F6 Hg1 Sc2 [Fd-3m], H_i; an ML model of the study of a defect (r2SCAN+rVV10, against HSE06's band edges) (remark: further charges may be stable); E_form (mid-gap Fermi level, growth conditions favoring the defect) 1.85 eV
Ca₅MgSn₃As₈ [R3̄], Nd substitutional on Sn; an ML model of the study of a defect (r2SCAN, against HSE06's band edges) (remark: further charges may be stable); E_form (mid-gap Fermi level, growth conditions favoring the defect) 1.46 eV
Ag6 O8 S1 Si1 [I41/amd], Cl_S; an ML model of the study of a defect (r2SCAN, against HSE06's band edges) (remark: further charges may be stable); E_form (mid-gap Fermi level, growth conditions favoring the defect) 4.88 eV
Au2 Ge12 La2 S13 Te3 [C2/c], V_Ge, under the most favorable growth conditions for the defect; ML-r2SCAN+rVV10 with HSE06 band edges (remark: further charges may be stable); formation energy (EF = Eg/2) 0.69 eV
Ca2OBr2 [Pnma], interstitial O, in the growth that favours it most; ML-r2SCAN with HSE06 band edges (remark: further charges may be stable); formation energy (EF = Eg/2) 1.83 eV
As2 Mg1 Sr2 [Cmc21], Ge_Mg, under the most favorable growth conditions for the defect; ML-r2SCAN+rVV10 with HSE06 band edges (remark: further charges may be stable); formation energy (EF = Eg/2) 1.11 eV
chalcopyrite BeGeN2, Sn_N; an ML model of the study of a defect (r2SCAN, against HSE06's band edges, with one trapped carrier's self-interaction removed) (remark: further charges may be stable); E_form (mid-gap Fermi level, growth conditions favoring the defect) 7.37 eV
In4GeSe4 [Pa-3], As on Se's site; an ML model of the study of a defect (r2SCAN, against HSE06's band edges) (remark: further charges may be stable); E_form (mid-gap Fermi level, growth conditions favoring the defect) 0.94 eV
Nb2Pt3Se8 [Pbam], interstitial H, in the growth that favours it most; ML-r2SCAN with HSE06 band edges (remark: further charges may be stable); formation energy (EF = Eg/2) 1.07 eV
Ca1 F5 In1 [C2/c], La_Ca, under the most favorable growth conditions for the defect; ML-r2SCAN with HSE06 band edges (remark: further charges may be stable); formation energy (EF = Eg/2) -1.10 eV
ordered Sr0.5Ba0.5O [I41/amd], V_Sr, under the most favorable growth conditions for the defect; ML-r2SCAN with HSE06 band edges (remark: further charges may be stable); formation energy (EF = Eg/2) 0.26 eV
Mg2 S4 Se1 Zn3 [I-4m2], F_S, under the most favorable growth conditions for the defect; ML-r2SCAN with HSE06 band edges (remark: further charges may be stable); formation energy (EF = Eg/2) 1.12 eV
germanium phosphide [C2/m], H_i; an ML model of the study of a defect (r2SCAN+rVV10, against HSE06's band edges) (remark: further charges may be stable); E_form (mid-gap Fermi level, growth conditions favoring the defect) 1.54 eV
As2Te3 [R-3m], interstitial F; an ML model of the study of a defect (r2SCAN+rVV10, against HSE06's band edges) (remark: further charges may be stable); E_form (mid-gap Fermi level, growth conditions favoring the defect) 0.88 eV
As1 Ge1 S1 [Pnna], Cl_S, under the most favorable growth conditions for the defect; ML-r2SCAN+rVV10 with HSE06 band edges (remark: further charges may be stable); formation energy (EF = Eg/2) 1.02 eV
Mg3Ga10As12 [P3m1], interstitial H, in the growth that favours it most; ML-r2SCAN with HSE06 band edges (remark: further charges may be stable); formation energy (EF = Eg/2) 1.55 eV
SrTaF7 [P21/m], Sc on Ta's site, in the growth that favours it most; ML-r2SCAN with HSE06 band edges (remark: further charges may be stable); formation energy (EF = Eg/2) -0.15 eV
Ag2 Ge1 S2 Se1 [Cmc21], H_i, under the most favorable growth conditions for the defect; ML-r2SCAN with HSE06 band edges (remark: further charges may be stable); formation energy (EF = Eg/2) 1.08 eV
Hf1 N3 Ta1 [Pnma], V_N; an ML model of the study of a defect (r2SCAN, against HSE06's band edges) (remark: further charges may be stable); E_form (mid-gap Fermi level, growth conditions favoring the defect) -0.76 eV
ordered CdS0.25Se0.75 [Pmm2], Sb_S; an ML model of the study of a defect (r2SCAN+rVV10, against HSE06's band edges, with one trapped carrier's self-interaction removed) (remark: further charges may be stable); E_form (mid-gap Fermi level, growth conditions favoring the defect) 1.33 eV
La1 O9 V3 [P21/m], Y_V; an ML model of the study of a defect (r2SCAN, against HSE06's band edges) (remark: further charges may be stable); E_form (mid-gap Fermi level, growth conditions favoring the defect) 3.71 eV
aluminum titanate [Cmcm], H_i, under the most favorable growth conditions for the defect; ML-r2SCAN with HSE06 band edges (remark: further charges may be stable); formation energy (EF = Eg/2) 0.28 eV
Ag2SnTeSe2 [Cmc21], Ca on Sn's site, in the growth that favours it most; ML-r2SCAN+rVV10 with HSE06 band edges (remark: further charges may be stable); formation energy (EF = Eg/2) 1.81 eV
magnesium aluminate [Cmcm], Si_Al, under the most favorable growth conditions for the defect; ML-r2SCAN with HSE06 band edges (remark: further charges may be stable); formation energy (EF = Eg/2) 1.00 eV
Ba2InSbTe5 [Cmc21], interstitial H; an ML model of the study of a defect (r2SCAN+rVV10, against HSE06's band edges) (remark: further charges may be stable); E_form (mid-gap Fermi level, growth conditions favoring the defect) 1.53 eV
Ba2 Cs1 Np1 O5 [Immm], O_i; an ML model of the study of a defect (r2SCAN, against HSE06's band edges) (remark: further charges may be stable); E_form (mid-gap Fermi level, growth conditions favoring the defect) 0.57 eV
barium hexathiohypodiphosphate [P-1], Si_P, under the most favorable growth conditions for the defect; ML-r2SCAN+rVV10 with HSE06 band edges (remark: further charges may be stable); formation energy (EF = Eg/2) 0.19 eV
magnesium germanium arsenide [I-42d], Ge_As, under the most favorable growth conditions for the defect; ML-r2SCAN with HSE06 band edges (remark: further charges may be stable); formation energy (EF = Eg/2) 1.25 eV
Cd5 Ga12 In8 Sb20 Se5 [Pmn21], V_Se, under the most favorable growth conditions for the defect; ML-r2SCAN with HSE06 band edges (remark: further charges may be stable); formation energy (EF = Eg/2) 1.36 eV
Mg2 O8 Ti3 [P63mc], Mg_Ti, under the most favorable growth conditions for the defect; ML-r2SCAN with HSE06 band edges (remark: further charges may be stable); formation energy (EF = Eg/2) 1.29 eV
Ge2P2S6 [P21/c], F on S's site, in the growth that favours it most; ML-r2SCAN with HSE06 band edges (remark: further charges may be stable); formation energy (EF = Eg/2) 0.99 eV
Cl9 In2 Ta3 [C2/m], H_i, under the most favorable growth conditions for the defect; ML-r2SCAN+rVV10 with HSE06 band edges (remark: further charges may be stable); formation energy (EF = Eg/2) 1.19 eV